# Machine-learning estimates for possibly hypothetical materials

| compound | symmetry | theory | result |
|---|---|---|---|
| Cu3MoCl6 | P-31c | ML-r²SCAN+U+rVV10 and HSE06 | electronic part of the relative permittivity (ε_el) 3.80 |
| Cs3Ga8Ge4La3O26 | No. 36 | ML-r2SCAN meta-GGA | ε_∞ (r2SCAN) 3.12 |
| CaGeNiO4 | No. 62 | ML-r2SCAN meta-GGA | electronic part of the relative permittivity (ε_el) 3.56 |
| SrHfGe2O7 | C2 | ML-r2SCAN meta-GGA | ε_∞ (r2SCAN) 3.40 |